A fitted model's guesses for known or invented materials (not calculations)

With ML-r2SCAN+rVV10 with HSE06 band edges, we obtain for the LaPd3(100)/CaGe2O5(10-1) contact (remark: this method failed a lab check) a barrier height Φ_Bn of 1.17 eV.
Calculations on the LaBi(100)/AlN(11-20) contact with ML-r2SCAN+rVV10 with HSE06 band edges (remark: this method failed a lab check) yield a barrier height Φ_Bn of 2.55 eV.
Calculations on the PtSi(100)/Dy2O3(110) contact with ML-r2SCAN+rVV10 with HSE06 band edges (remark: this method failed a lab check; 4f levels left out) yield a barrier height Φ_Bn of 1.83 eV.
With ML-r2SCAN+rVV10 with HSE06 band edges, we obtain for the hexagonal NbN(10-10)/CdF2(111) contact (remark: this method failed a lab check) a barrier height Φ_Bn of 0.85 eV.
With ML-r2SCAN+rVV10 with HSE06 band edges, we obtain for the Ti2Se(100)/SiO2(001) [P41212] contact (remark: this method failed a lab check) a barrier height Φ_Bn of 2.62 eV.
With ML-r2SCAN+rVV10 with HSE06 band edges, we obtain for the In(101)/CaZn2As2(0001) contact (remark: this method failed a lab check) a barrier height Φ_Bn of 0.91 eV.
Calculations on the CoSi(111)/AlN(11-20) contact with ML-r2SCAN+rVV10 with HSE06 band edges (remark: this method failed a lab check) yield a barrier height Φ_Bn of 2.71 eV.
Calculations on I4/mcm Zr2Si(101) on I4/mmm CsAuCl3(112) with ML-r2SCAN+rVV10 with HSE06 band edges (remark: this method failed a lab check) yield a barrier height Φ_Bn of -0.07 eV.
With ML-r2SCAN+rVV10 with HSE06 band edges, we obtain for the Ta(110)/CsBr(110) contact (remark: this method failed a lab check) a barrier height Φ_Bn of 1.40 eV.
With ML-r2SCAN+rVV10 with HSE06 band edges, we obtain for the Ti5Al2C3(0001)/LaFeO3(100) contact (remark: this method failed a lab check) a barrier height Φ_Bn of 1.00 eV.
With ML-r2SCAN+rVV10 with HSE06 band edges, we obtain for the ThN(100)/OsAl2(001) contact (remark: this method failed a lab check) a barrier height Φ_Bn of 0.40 eV.
With ML-r2SCAN+rVV10 with HSE06 band edges, we obtain for the Sc3InN(100)/hexagonal MoTe2(0001) contact (remark: this method failed a lab check) a barrier height Φ_Bn of 0.36 eV.
Calculations on the Cr3C2(001)/HfS2(0001) contact with ML-r2SCAN+rVV10 with HSE06 band edges (remark: this method failed a lab check) yield a barrier height Φ_Bn of 0.26 eV.
With ML-r2SCAN+rVV10 with HSE06 band edges, we obtain for the Au(111)/AgGaS2(110) contact (remark: this method failed a lab check) a barrier height Φ_Bn of 1.03 eV.
With ML-r2SCAN+rVV10 with HSE06 band edges, we obtain for Pm-3m HfRu(100) on Fm-3m SrS(100) (remark: this method failed a lab check) a barrier height Φ_Bn of 0.50 eV.
Calculations on the MgB2(10-10)/RbIO3(11-20) contact, coincidence cell 2 with ML-r2SCAN+rVV10 with HSE06 band edges (remark: this method failed a lab check) yield a barrier height Φ_Bn of 1.56 eV.
With ML-r2SCAN+rVV10 with HSE06 band edges, we obtain for the β-W(110)/CaSe(100) contact (remark: this method failed a lab check) a barrier height Φ_Bn of 0.64 eV.
Calculations on Fm-3m Ag(110) on Pnma CaH2(100) with ML-r2SCAN+rVV10 with HSE06 band edges (remark: this method failed a lab check) yield a barrier height Φ_Bn of 1.54 eV.
Calculations on Pm-3m VTc(111) on Imma Zn2SnO4(100) [spinel (110)] with ML-r2SCAN+rVV10 with HSE06 band edges (remark: this method failed a lab check) yield a barrier height Φ_Bn of -0.06 eV.
With ML-r2SCAN+rVV10 with HSE06 band edges, we obtain for the TiAl(001)/ferroelectric orthorhombic HfO2(110) contact (remark: this method failed a lab check) a barrier height Φ_Bn of 1.35 eV.
With ML-r2SCAN+rVV10 with HSE06 band edges, we obtain for the MnGa(001)/cubic ZnF2(110) contact (remark: this method failed a lab check) a barrier height Φ_Bn of 1.12 eV.
Calculations on the PdCoO2(0001)/ferroelectric orthorhombic ZrO2(100) contact with ML-r2SCAN+rVV10 with HSE06 band edges (remark: this method failed a lab check) yield a barrier height Φ_Bn of 1.80 eV.
Calculations on the TiB2(10-12)/PbTe(100) contact with ML-r2SCAN+rVV10 with HSE06 band edges (remark: this method failed a lab check) yield a barrier height Φ_Bn of -0.33 eV.
With ML-r2SCAN+rVV10 with HSE06 band edges, we obtain for Pm-3m PrCd(110) on R-3m Bi2GeTe4(0001) (remark: this method failed a lab check; 4f levels left out) a barrier height Φ_Bn of -0.36 eV.